Estimated by a model fitted to DFT

zinc-blende ZnS [F-43m], complex of a magnesium atom occupying a zinc site and a hydrogen atom at an interstitial site
functional: ML-HSE06
binding energy (positive if they attract) (Fermi level at mid-gap): 0.18 eV

In2O3, +3 state of diffusing I interstitials, bixbyite
functional: ML-predicted r2SCAN
migration barrier: 1.52 eV

4H-SiC, As_Si substitution paired with interstitial K
functional: ML-HSE06
binding energy of the neutral pair: 0.27 eV

2H-MoS2, one Ti atom in place of a host Mo atom adjacent to one Ga atom in place of a host Mo atom
functional: ML-HSE06
remark: shallow levels aren't counted
-2/-3 thermodynamic level (from VBM): 0.92 eV

zinc-blende BAs, single F atom replacing As in the first coordination shell of a single As atom replacing B
functional: ML-predicted HSE06
binding energy (positive if they attract) (As_B(0) + F_As(0) → As_B–F_As(0)): 3.41 eV

cubic diamond (C), Ru on C's site next to Sb on C's site
functional: estimated HSE06
remark: shallow levels aren't counted
depth of the 0/-1 level below the CBM: 0.63 eV

HfZrO4 [Pc], Li_Zr substitution next to substitutional Zn on the Zr sublattice, an ordered alloy
functional: estimated HSE06
association energy for Li_Zr(0) + Zn_Zr(-1) → Li_Zr–Zn_Zr(-1): 1.3 eV

crystalline InGaZnO4, with Ga and Zn ordered in rows, Fe at a site normally held by Ga in the first coordination shell of the Re_Zn substitutional defect
functional: ML-HSE06
remark: shallow levels aren't counted
+2/+1 level relative to the VBM: 2.23 eV

α-Al2O3, Ca_Al-Ta_Al complex
functional: estimated HSE06
remark: shallow levels aren't counted
0/-1 thermodynamic level (from VBM): 6.32 eV

CaF2 [Fm-3m], K migration by the interstitial mechanism, fluorite-type, charge +1
functional: ML-predicted HSE06
migration barrier: 1.97 eV

wurtzite GaN [P63mc], C on N's site next to Ti on Ga's site
functional: surrogate HSE06
remark: shallow levels aren't counted
+1/0 thermodynamic level (from VBM): 0.11 eV

bulk 2H-WSe2, Be-on-W substitution next to substitutional Hf on the W site
functional: estimated HSE06
binding energy for E_F pinned at the valence band's top: 0.92 eV

rutile GeO2, V_Ge defect in the first coordination shell of the La-on-Ge substitution
functional: ML-predicted HSE06
remark: shallow levels aren't counted
energy of the -2/-3 transition below the conduction band bottom: 1.48 eV

wurtzite AlN [P63mc], complex of a Ga atom occupying a N site and a Sn_Al substitution
functional: surrogate HSE06
remark: shallow levels aren't counted
energy of the +1/0 transition above the valence band top: 2.78 eV

β-Ga2O3, substitutional Na on the Ga sublattice diffusing with a Ga vacancy [-5]
functional: ML-estimated r2SCAN
migration barrier: 1.91 eV

GaP [F-43m], Ta in interstitial configuration in charge state +1, zinc-blende
functional: surrogate HSE06
rate-limiting migration barrier: 1.5 eV